Estimates for ideal, clean interfaces

formula, functional, remark, result
Al(100) on top of TiB2(0001), estimated r2SCAN+rVV10, -, ideal work of separation (W_sep) 4.4 J/m²
ZrW2(110) on top of Hf5Ge3(10-10), estimated r2SCAN+rVV10, -, ideal work of separation (W_sep) 5.95 J/m²
Pt(111) on top of Nb5N6(0001), estimated r2SCAN+rVV10, -, ideal work of separation (W_sep) 3.27 J/m²
Ta4N5(001) on top of LaPb3(100), estimated r2SCAN+rVV10, -, ideal work of separation (W_sep) 2.06 J/m²
Pd(111) on top of Ti5Te4(110), estimated r2SCAN+rVV10, -, ideal work of separation (W_sep) 2.55 J/m²
PtGe2(110) on top of Fe3C(110), estimated r2SCAN+rVV10, -, ideal work of separation (W_sep) 2.76 J/m²
WB2(0001) on top of YbIn(100), estimated r2SCAN+rVV10, -, ideal work of separation (W_sep) 3.32 J/m²
ThTe(111) on top of LaCu2(0001), estimated r2SCAN+rVV10, -, ideal work of separation (W_sep) 2.33 J/m²
NbP(001) on top of YbHg(100), estimated r2SCAN+rVV10, -, ideal work of separation (W_sep) 2.9 J/m²
Re(0001)/Re-terminated ReB2(0001) (rhenium diboride structure) stack, estimated r2SCAN+rVV10, "this method has passed no lab check, and failed one on pairs that react", separation work 5.9 J/m²
Mo3Si(110) on top of Ti2O(10-10), estimated r2SCAN+rVV10, -, ideal work of separation (W_sep) 4.89 J/m²
Hf3Si2(100) on top of HfSi(210), estimated r2SCAN+rVV10, -, ideal work of separation (W_sep) 3.1 J/m²
Y2C3(100) on top of CsPbCl3(100), estimated r2SCAN+rVV10, this method failed a lab check: work of separation, ideal work of separation (W_sep) 1.39 J/m²
Pt2Ge3(100) on top of tetragonal GeO2(110), estimated r2SCAN+rVV10, this method failed a lab check: work of separation, ideal work of separation (W_sep) 1.27 J/m²
R32 Ni3S2(10-11) on Fm-3m SrO(100), estimated r2SCAN+rVV10, this method failed a lab check: work of separation, ideal work of separation (W_sep) 0.82 J/m²
Cr2O3(01-12) on top of BaSnF6(10-10), estimated r2SCAN+rVV10, -, ideal work of separation (W_sep) 0.77 J/m²
Zr2InN(0001) on top of AcH2(111), estimated r2SCAN+rVV10, -, ideal work of separation (W_sep) 1.91 J/m²
tetragonal MoO2(100) on top of SnS(100), estimated r2SCAN+rVV10, this method failed a lab check: work of separation, ideal work of separation (W_sep) 0.38 J/m²
LaRh(010) on top of Hf5Ge3(10-10), estimated r2SCAN+rVV10, -, ideal work of separation (W_sep) 2.7 J/m²
AgAlO2(10-10) on top of MgWO4(110), estimated r2SCAN+rVV10, -, ideal work of separation (W_sep) 0.91 J/m²
VTc(100) on top of Ti3SiC2(10-12), estimated r2SCAN+rVV10, -, ideal work of separation (W_sep) 4.81 J/m²
Pd(001)/YB2(10−11) (aluminium diboride structure) stack, estimated r2SCAN+rVV10, "this method has passed no lab check, and failed one on pairs that react", separation work 3.83 J/m²
ZnSe(110) on top of Cu2CdGeSe4(001), estimated r2SCAN+rVV10, -, ideal work of separation (W_sep) 0.34 J/m²
BaPd(010) on top of FeB(001), estimated r2SCAN+rVV10, -, ideal work of separation (W_sep) 1.31 J/m²